Estimated by a model fitted to DFT

| Compound | Symmetry | System | Functional | Migration barrier [eV] |
|---|---|---|---|---|
| SiC | P63mc | scandium hopping via vacancies, 4H, on C's site, paired with a vacancy of C, charge -1 | ML-predicted HSE06 | 4.7 |